Machine-learned estimates follow: all values approximate what the named method would give, and none is a calculation or measurement. Some random noise has been added.

The defect binding energy (pair and separate parts all uncharged, positive means bound) that estimated HSE06 assigns to the first-neighbour pair formed by an interstitial Al atom and substitutional Ru on the B site in zinc-blende BAs is 1.36 eV.
Using estimated HSE06, we find that the binding energy (cost of moving the two defects far apart, all species neutral) for Mo at a site normally held by Ti next to a single Ti vacancy in TiO2 (P42/mnm) is 2.70 eV.
Going by estimated HSE06, the binding energy (drop in energy from two distant neutral defects to one neutral pair) for substitutional Mg on the Sc site next to the Sc vacancy in bixbyite Sc2O3 should be about -0.99 eV.
For the neutral binding energy (referenced to the two isolated neutral defects, positive if pairing is favoured) of cubic BN containing one F atom in an interstitial position and P occupying one N site as nearest neighbours, estimated HSE06 yields 1.83 eV.
The table lists the estimated HSE06 neutral binding energy (referenced to the two isolated neutral defects, positive if pairing is favoured) for a defect pair in zinc-blende GaP with the Te_P substitutional defect next to Ru at an interstitial site as -0.28 eV.
As for ZnSe with a single Ta interstitial sitting right next to the Cr interstitial (remark: all defects neutral), the defect-pair binding energy with estimated HSE06 comes out at about 2.3 eV.
Method: estimated HSE06; property: neutral complex binding energy; structure: substitutional Si on the S site next to one Nb atom in place of a host Zn atom in ZnS; value: 4.67 eV.
The estimated HSE06 complex binding energy (sum of the two neutral formation energies minus that of the neutral pair) for Cl at an interstitial site immediately neighbouring one C atom in place of a host As atom in zinc-blende AlAs is about 1.21 eV.
Q: What is the estimated HSE06 association energy (energy released on pairing, with all species neutral) for Ni occupying one Mo site and an added Au atom on top of the layer in adjacent positions in the monolayer MoS2 lattice? A: 1.56 eV.
Applied to BAs with one Te atom in place of a host As atom sitting right next to substitutional Ru on the B site, estimated HSE06 gives the defect-pair binding energy (all species neutral, positive for attraction) as 0.67 eV.
[estimated HSE06] The binding energy (neutral pair relative to its separate neutral parts, positive if bound) for a single Ag atom replacing Ga in the first coordination shell of Ba substituting for Ga in wurtzite GaN is about 0.6 eV.
